Approximate values from a learned model for possibly hypothetical materials (not calculations):

We ran ML-r2SCAN+rVV10 on Ba₂PtH₄ [Pnma] and found that its shear modulus μ is 21.4 GPa. We ran ML-r2SCAN+rVV10 on P63/mmc Mg(0001) on Fdd2 Y3Ge5(011), fit 2 (remark: this method failed a lab check) and found that its ideal work of separation (W_sep) is 1.38 J/m2. When Hf₂Ga₃ deposited on AlP(110) is calculated with ML-r²SCAN, the interfacial energy σ is 0.91 J/m2. We ran ML-r2SCAN with HSE06 band edges on Hf₄CuSi₄ deposited on c-BN(001) (remark: this method failed a lab check) and found that its barrier height Φ_Bn is 3.12 eV. We ran ML-r²SCAN on Ta₅Mn₃Al₃Cu [C2/m] and found that its estimated electronic band gap is 0.00 eV. We ran ML-r²SCAN on Mg₂Y deposited on InGaAs₂(110) and found that its interfacial energy σ is -1.37 J/m2. When InTe₂I₈ [C2/m] is calculated with ML-r2SCAN+rVV10, the plasma frequency ω_p is 2.26 eV. When a Ba₂Ni₂Cu(311) slab [Cmce] is calculated with ML-RPBE, the H adsorption energy (RPBE) is -0.51 eV. We ran ML-r2SCAN+D3 on Ge₃₆S₃₅As₁₈Sb₁₁ glass (remark: a learned potential made the glass) and found that its estimated bandgap energy with band tails omitted is 1.35 eV. We ran ML-r2SCAN+rVV10 on La9Y4Se11 [Pmm2] and found that its bulk modulus K is 73 GPa. When Cs₃Na₆TaTiO₉ [Pmc2₁] is calculated with ML-r²SCAN, the hole effective mass is 11.6 mₑ. We ran ML-r²SCAN on CaY₁₂Co₆ [Im-3] and found that its bulk modulus K is 44.1 GPa. When a Nd₂HgO₄(110) slab [P4₂/ncm] is calculated with ML-r²SCAN, the specific surface energy is 0.76 J/m2. We ran ML-r2SCAN+rVV10 on (C2H6)(CH4)(AsBrF2)·2HF [P1] and found that its formation energy is -0.76 eV atom⁻¹. We ran ML-r2SCAN+rVV10 with HSE06 band edges on Fm-3m NaCl(100) on P3121 BaZnO2(10-10) and found that its VBO (film − the substrate) is -1.68 eV. When Na3Te2AsP [Pbca] (at 300 K) is calculated with ML-r2SCAN+rVV10, the isotopically pure lattice thermal conductivity is 0.48 W/(m K).